Estimated by a model fitted to DFT

When cubic Ni₃Ge (111) on top of orthorhombic CrB (010) is calculated with surrogate r2SCAN+rVV10, the W_sep is 4.36 J/m^2. When cubic Co₂MnSi (110) on top of cubic Li₂Te (110) is calculated with surrogate r2SCAN+rVV10 (remark: this method failed a lab check: work of separation), the W_sep is 1.02 J/m^2. We ran surrogate r2SCAN+rVV10 on cubic TaIr₃ (100) on top of CsCl-type PrCd (100) and found that its W_sep is 4.55 J/m^2. We ran surrogate r2SCAN+rVV10 on cubic Ti₂C (111) on top of cubic MgPd (100) and found that its W_sep is 4.17 J/m^2. When rock-salt TbTe (100) on top of cubic RbCaF₃ (110) is calculated with surrogate r2SCAN+rVV10 (remark: this method failed a lab check: work of separation), the W_sep is 0.65 J/m^2. When tetragonal MoSi₂ (001) on top of tetragonal Ti₄O₅ (100) is calculated with surrogate r2SCAN+rVV10, the W_sep is 2.7 J/m^2. When cubic ScS (100) on top of tetragonal ThOTe (001) is calculated with surrogate r2SCAN+rVV10 (remark: this method failed a lab check: work of separation), the W_sep is 0.48 J/m^2. When trigonal Ni₂In₃ (01-11) on top of hexagonal V₂AlC (0001) is calculated with surrogate r2SCAN+rVV10, the W_sep is 3.2 J/m^2. When hcp Tl (10-10) on top of orthorhombic LaRh (010) is calculated with surrogate r2SCAN+rVV10, the W_sep is 1.42 J/m^2. When hexagonal PtSn (10-10) on top of cubic ZnSe (110) is calculated with surrogate r2SCAN+rVV10 (remark: this method failed a lab check: work of separation), the W_sep is 1.03 J/m^2. When cubic ZrRu (100) on top of hexagonal Nb₂AlC (10-10) is calculated with surrogate r2SCAN+rVV10, the W_sep is 3.07 J/m^2. We ran surrogate r2SCAN+rVV10 on cubic ScB₁₂ (110) on top of rhombohedral CaCN₂ (01-12) (remark: this method failed a lab check: work of separation) and found that its W_sep is 1.43 J/m^2.